Approximate values from a learned model for known or invented materials (not simulated directly).

Task: estimate the ML-DFT (r2SCAN) result for ZrSi on GaP(110).
Answer: interfacial energy σ 0.5 J m⁻²